Every entry in this file is a machine-learned estimate of what the listed functional would return, not a calculated or measured result. Some random noise has been added.

We report the ML-estimated hybrid DFT (HSE06) complex binding energy (energy released on pairing) for neutral pair from neutral constituents for a substitutional As impurity at the Si site paired with a substitutional vanadium impurity at the Si site in 3C-silicon carbide (F-43m, No. 216) as about 1.14 eV.
Next is Sb on N's site next to interstitial Ta in h-BN (P63/mmc), where ML-estimated hybrid DFT (HSE06) puts the binding energy Eb for neutral pair from neutral constituents (isolated defects minus complex) at 0.4 eV.
With ML-estimated hybrid DFT (HSE06), the binding energy for neutral pair from neutral constituents (> 0 is attractive) for a hydrogen substitutional on phosphorus adjacent to a lanthanum substitutional on gallium (HP–LaGa) in 3C-GaP is 1.8 eV.
System: Y on Ti's site next to interstitial F in anatase TiO2 (I41/amd); functional: ML-estimated hybrid DFT (HSE06); pair binding energy (neutral defects, energy cost of separating the pair): 0.9 eV.
ML-estimated hybrid DFT (HSE06) predicts the E_bind (isolated defects minus complex) for neutral defects for the sodium-zirconium pair (Na_{Si}–Zr_{Si}) in orthorhombic Si2N2O (Cmc21) to be about 0.6 eV.
With ML-estimated hybrid DFT (HSE06), the binding energy Eb (energy cost of separating the pair) for neutral defects for the Ag_Cu-Znᵢ complex in cuprite (Cu₂O) is 1.15 eV.
ML-estimated hybrid DFT (HSE06) puts the neutral-pair binding energy (positive when the pair is more stable than its separate neutral parts) for the nitrogen-on-Se substitution in the first coordination shell of bromine occupying one Se site in monolayer tungsten diselenide at 2.3 eV.
Estimated binding energy (neutral pair from neutral constituents, isolated defects minus complex) for the Br-B pair (Br_Se–Bᵢ) in cubic ZnSe (ML-estimated hybrid DFT (HSE06)): about 1.0 eV.
For the complex binding energy for neutral pair from neutral constituents (energy cost of separating the pair) of F on O's site next to interstitial B in monoclinic ZrO2 (P21/c), ML-estimated hybrid DFT (HSE06) yields -0.85 eV.
For Co incorporated on the Al sublattice next to Ru at an interstitial site in corundum (Al2O3), the binding energy of the complex (positive if bound) for neutral defects at the ML-estimated hybrid DFT (HSE06) level of theory is 1.7 eV.
For a complex of Be incorporated on the Al sublattice and a native O interstitial (Be_Al–O_i) in θ-aluminium oxide (C2/m), the pair binding energy (positive = bound) for neutral defects expected from ML-estimated hybrid DFT (HSE06) is about 0.8 eV.
The ML-estimated hybrid DFT (HSE06) number for the neutral-pair binding energy (positive when the pair is more stable than its separate neutral parts) of the first-neighbour pair formed by a single antimony atom replacing Mo and substitutional zirconium on the Te site in monolayer molybdenum ditelluride is 1.8 eV.
According to ML-estimated hybrid DFT (HSE06), the pair binding energy for monolayer tungsten disulfide containing the Na_W substitutional defect and substitutional selenium on the S site as nearest neighbours (remark: all defects neutral) equals about 0.20 eV.
The binding energy of the complex for neutral defects (energy released on pairing) obtained with ML-estimated hybrid DFT (HSE06) for a complex of a silicon monovacancy and a cadmium-for-zirconium substitution in zircon-type O4SiZr is about 3.8 eV.
